Machine-learning estimates, not calculations

According to ML-hybrid DFT (HSE06), Cl migration by the vacancy mechanism in BN (F-43m) (zinc-blende, on N's site, paired with a vacancy of N, charge -1) has a migration barrier of 7.68 eV.
At the surrogate hybrid DFT (HSE06) level, Se on O's site next to interstitial N in monoclinic HfO2 (P21/c) shows an E_bind (Se_{O}•••••• + Nᵢ•• ⇌ (Se_{O}-Nᵢ)••••••••, energy cost of separating the pair) of -1.9 eV.
According to surrogate hybrid DFT (HSE06), yttrium on the zirconium site neighboring indium on the zirconium site (Y_{Zr}–In_{Zr}) in monoclinic ZrO₂ has an E_bind (In_{Zr}× + Y_{Zr}× ⇌ (In_{Zr}-Y_{Zr})×, energy cost of separating the pair) of 1.16 eV.
According to surrogate hybrid DFT (HSE06), hafnium on the gallium site neighboring carbon on the gallium site (Hf_{Ga}–C_{Ga}) in GaN (remark: shallow levels aren't counted) has a transition level ε(+1/0) measured from the VBM of 3.02 eV.
At the ML-estimated hybrid DFT (HSE06) level, interstitial hydrogen neighboring tungsten on the aluminum site (Hᵢ–W_{Al}) in α-Al₂O₃ (remark: shallow levels aren't counted) shows a transition level ε(−2/−3) measured from the VBM of 8.08 eV.
According to ML-predicted hybrid DFT (HSE06), the indium vacancy neighboring sodium on the gallium site (V_{In}–Na_{Ga}) in CuAu-type In₀.₅Ga₀.₅As (an ordered alloy) (remark: shallow levels aren't counted) has a transition level ε(−1/−2) measured from the VBM of 0.57 eV.
According to ML-estimated hybrid DFT (HSE06), interstitial carbon neighboring tantalum on a lattice site (Cᵢ–Ta_{Si}) in Si (remark: shallow levels aren't counted) has a transition level ε(0/−1) measured from the VBM of 0.87 eV.
At the ML-predicted hybrid DFT (HSE06) level, lithium on the gallium site neighboring indium on the gallium site (Li_{Ga}–In_{Ga}) in β-Ga₂O₃ (remark: shallow levels aren't counted) shows a transition level ε(0/−1) measured from the VBM of 1.36 eV.
At the surrogate hybrid DFT (HSE06) level, phosphorus on the nitrogen site neighboring oxygen on the nitrogen site (P_{N}–O_{N}) in AlN shows an E_bind (n-type limit, E_F = E_c, energy cost of separating the pair) of 0.62 eV.
At the ML-predicted hybrid DFT (HSE06) level, Al on Si's site next to interstitial Li in alpha-quartz SiO2 (P3221) shows an E_bind (Al_{Si}′ + Liᵢ• ⇌ (Al_{Si}-Liᵢ)×, energy cost of separating the pair) of 1.28 eV.
According to estimated hybrid DFT (HSE06), interstitial carbon neighboring sulfur on the oxygen site (Cᵢ–S_{O}) in monoclinic ordered Hf₀.₅Zr₀.₅O₂ (Pc) (an ordered alloy) (remark: shallow levels aren't counted) has a transition level ε(+6/+4) measured from the VBM of 1.4 eV.
At the ML-estimated hybrid DFT (HSE06) level, migration of the Ca_{Si}–V_{Si} pair in 3C-SiC (F4̄3m) (charge state +2) shows a migration barrier of 5.29 eV.
According to ML-predicted hybrid DFT (HSE06), strontium on the gallium site neighboring aluminum on the gallium site (Sr_{Ga}–Al_{Ga}) in GaAs (remark: shallow levels aren't counted) has a transition level ε(0/−1) measured from the VBM of 0.15 eV.
At the ML-DFT (r2SCAN) level, platinum interstitial migration in rutile GeO₂ (P4₂/mnm) (charge state +4) shows a migration barrier of 2.07 eV.
At the ML-estimated hybrid DFT (HSE06) level, nitrogen on the oxygen site neighboring nitrogen on the oxygen site (N_{O}–N_{O}) in hexagonal La₂O₃ (P3̄m1) shows an E_bind (neutral pair from neutral constituents, energy cost of separating the pair) of 0.68 eV.
At the ML-predicted hybrid DFT (HSE06) level, interstitial hydrogen neighboring magnesium on the zinc site (Hᵢ–Mg_{Zn}) in ZnSe shows an E_bind (neutral pair from neutral constituents, energy cost of separating the pair) of 0.06 eV.